Estimates, from a fitted model

For each compound: ML-estimated lattice thermal conductivity [W/mK]; ML-estimated thermal conductivity [W/(m K)]
In<sub>2</sub>S<sub>9</sub>I<sub>6</sub>: 1.00 1.03
Al(AsS<sub>2</sub>)<sub>2</sub>: 2.41 1.72
CuCr<sub>0.62</sub>Ga<sub>0.38</sub>Te<sub>2</sub>: 2.22 1.98
Ti<sub>5</sub>Fe<sub>0.13</sub>Sb<sub>2.87</sub>: 4.07 3.50
BaMg<sub>2</sub>As<sub>2</sub>: 5.1 4.95
CsGaCdSe<sub>3</sub>: 0.92 0.70
OsSb2S [Im-3]: 4.74 5.5
Zn<sub>1.12</sub>Mg<sub>1.88</sub>P<sub>2</sub>: 2.77 3.20
Cu<sub>0.73</sub>Ag<sub>0.27</sub>InTe<sub>2</sub> [#122]: 2.18 1.90
Ba<sub>5</sub>In<sub>2</sub>Sb<sub>6</sub>: 0.72 0.84
EuAgGe: 1.89 1.59
CaBiNi: 2.46 14.9
Ba3Ag10Te8: 0.336 0.339
Sn<sub>3</sub>AsRh: 2.00 9.9
NbAlSn: 4.75 7.5
InPY: 3.21 16.8
TaNbNiSnW<sub>8</sub>: 8.8 11.9
NbGeRu<sub>2</sub>: 6.8 7.4
Bi<sub>2</sub>TeRu: 1.40 2.72
Gd<sub>0.9</sub>Ho<sub>0.1</sub>S<sub>1.007</sub>O<sub>0.015</sub>: 9.9 13.1
GeGaTe<sub>2</sub>: 2.56 3.53
K<sub>2</sub>SiAs<sub>2</sub>: 1.26 1.75
Cd<sub>2</sub>In<sub>5</sub>KTe<sub>10</sub>: 0.86 0.79
Li<sub>3</sub>CaZn<sub>2</sub>Sb<sub>2</sub>As: 1.74 1.86